Q: What does ML-r2SCAN+rVV10 with HSE06 band edges give for the BiGaO₃(010)/SmSI(0001) interface (remark: 4f levels left out)?
A: The valence band discontinuity ΔEv (positive if higher in BiGaO₃) is 1.36 eV.

Task: estimate the ML-r2SCAN+rVV10 with HSE06 band edges result for the AlSb(110)/MoSe₂(0001) interface.
Answer: valence band discontinuity ΔEv (positive if higher in AlSb) 0.26 eV

Task: estimate the ML-r2SCAN+rVV10 with HSE06 band edges result for the Li₂Se(110)/CaO(100) interface.
Answer: valence band discontinuity ΔEv (positive if higher in Li₂Se) 0.87 eV

Q: What does ML-r2SCAN+rVV10 with HSE06 band edges give for the ThSe₂(101)/PbS(110) interface?
A: The valence band discontinuity ΔEv (positive if higher in ThSe₂) is -0.60 eV.

Q: What does ML-r2SCAN+rVV10 with HSE06 band edges give for P4/nmm NdOCl(001) on R-3c LaAlO3(01-12) (remark: 4f levels left out)?
A: The valence band discontinuity ΔEv (positive if higher in NdOCl) is -1.99 eV.

Q: What does ML-r2SCAN+rVV10 with HSE06 band edges give for the P(010)/Ge(111) interface?
A: The valence band discontinuity ΔEv (positive if higher in P) is 0.19 eV.

Task: estimate the ML-r2SCAN+rVV10 with HSE06 band edges result for the XeIF₇(112)/Ag₂BaS₂(0001) interface.
Answer: valence band discontinuity ΔEv (positive if higher in XeIF₇) -3.46 eV

Q: What does ML-r2SCAN+rVV10 with HSE06 band edges give for the SiSe₂(010)/Rb₂SnCl₆(111) interface, coincidence cell 2?
A: The valence band discontinuity ΔEv (positive if higher in SiSe₂) is 1.64 eV.

Q: What does ML-r2SCAN+rVV10 with HSE06 band edges give for F-43m ZnS(110) on P-3m1 CaMg2Bi2(0001)?
A: The valence band discontinuity ΔEv (positive if higher in ZnS) is -2.45 eV.

Q: What does ML-r2SCAN+rVV10 with HSE06 band edges give for the Y₃TaO₇(100)/Ba₃MgNb₂O₉(011̄1) interface, coincidence cell 3?
A: The valence band discontinuity ΔEv (positive if higher in Y₃TaO₇) is 0.44 eV.

Q: What does ML-r2SCAN+rVV10 with HSE06 band edges give for the Na₃P(0001)/β-KBiSe₂(0001) interface?
A: The valence band discontinuity ΔEv (positive if higher in Na₃P) is 1.09 eV.

Q: What does ML-r2SCAN+rVV10 with HSE06 band edges give for the Ca₂Nb₂O₇(110)/Si(111) interface, coincidence cell 3?
A: The valence band discontinuity ΔEv (positive if higher in Ca₂Nb₂O₇) is -2.00 eV.